Ba$_5$V$_5$O$_{14}$ (C2/m); ML-r2SCAN+U; separation between the lowest conduction band and the next one of the same spin 0.0 eV
GeOS (P2$_1$/c); ML-r2SCAN+rVV10 shifted to the HSE06 gap; direct absorption edge (α = 1 μm⁻¹) 4.1 eV